Estimated by a model fitted to DFT

crystal, method, remark, work of separation [J m⁻²]
ScPt₃ (100) (Pm-3m) on a NiSi₂ (111) (Fm-3m) substrate, estimated r2SCAN+rVV10, -, 3.93
TaN (100) (Fm-3m) on a LiZn (100) (Fd-3m) substrate, estimated r2SCAN+rVV10, -, 2.1
Cu₂SiS₃ (010) (Cc) on a La₂SiO₅ (10-1) (P2₁/c) substrate, estimated r2SCAN+rVV10, -, 1.2
ScSb (100) (Fm-3m) on a NdCd (110) (Pm-3m) substrate, estimated r2SCAN+rVV10, -, 1.39
BaTe (100) (Fm-3m) on a CsPbF₃ (110) (Pm-3m) substrate, estimated r2SCAN+rVV10, -, 0.42
Pt₃Ge₂ (001) (Pnma) on a KPrS₂ (0001) (R-3m) substrate, estimated r2SCAN+rVV10, this method failed a lab check: work of separation, 0.53
RuTe₂ (110) (Pa-3) on a ZrCoBi (110) (F-43m) substrate, estimated r2SCAN+rVV10, -, 2.23
FePt (100) (P4/mmm) on a Ge₂As₂Te₅ (0001) (P-3m1) substrate, estimated r2SCAN+rVV10, this method failed a lab check: work of separation, 1.83
RuSb₂ (010) (Pnnm) on an Al₅C₃N (0001) (P6₃/mmc) substrate, estimated r2SCAN+rVV10, -, 0.72
Th₂N₂Te (103) (I4/mmm) on a Li₂Te (111) (Fm-3m) substrate, estimated r2SCAN+rVV10, -, 0.67
AgLaOS (102) (P4/nmm) on a BaTiF₆ (11-20) (R-3m) substrate, estimated r2SCAN+rVV10, -, 0.66
AgCuS (100) (Cmcm) on a Li₃Sb (111) (Fm-3m) substrate, estimated r2SCAN+rVV10, -, 0.7
CuS₂ (100) (Pa-3) on a Ba₂ZnO₃ (001) (C2/c) substrate, estimated r2SCAN+rVV10, this method failed a lab check: work of separation, 0.58
Nb₂GaC (10-10) (P6₃/mmc) on a BaCl₂ (100) (Pnma) substrate, estimated r2SCAN+rVV10, this method failed a lab check: work of separation, 0.58
TaS₃ (10-1) (P2₁/m) on a Cs₂PbCl₆ (110) (Fm-3m) substrate, estimated r2SCAN+rVV10, this method failed a lab check: work of separation, 0.16
Pnma Ir3Si4(100) on P4/mmm TiAl(101), estimated r2SCAN+rVV10, -, 3.49